Predictions of a model fitted to DFT for known or invented materials (not simulated directly):

(0001)-oriented magnesium metastannate surface (R-3, rhombohedral), from the bulk band edges
functional: ML-r2SCAN meta-GGA
ionization potential (IP): 6.28 eV